crystal & space group & functional & remark & result \\
\hline
junction between In$_x$Ga$_{1-x}$As (x = 0.625) and In$_x$Al$_{1-x}$Sb (x = 0.0625) on a (001) GaAs substrate & - & ML-HSE06 + spin-orbit coupling & this method failed a lab check & electron barrier from the first layer into the second 0.5 eV \\
V2O5 & C2/m & ML-r2SCAN & without LO-TO splitting & top optical phonon 1059 cm⁻¹ \\
amorphous Al-Hf-Si-O (cation ratio Al:Hf:Si = 52:28:20) & - & ML-r2SCAN with HSE06's shift & a learned potential made the glass; this method failed a lab check & estimated Tauc gap 6.0 eV \\
Ba(BrO$_3$)$_2$·H$_2$O & Cc & ML-HSE06 & - & estimated band gap 6.1 eV \\